A fitted model's guesses for possibly hypothetical materials:

We ran ML-r²SCAN on O2Se2Sr2Ta in Pmc2_1 and found that its atomic volume is 22 A^3/atom.

When B2La2Ni in Cmcm is calculated with ML-r²SCAN, the atomic volume is 19 A^3/atom.

When CaIn4Se8Sr2Te5 in P1 is calculated with ML-r2SCAN+rVV10, the atomic volume is 31 A^3/atom.

We ran ML-r²SCAN on CuFO2Sr2 in R-3m and found that its atomic volume is 19 A^3/atom.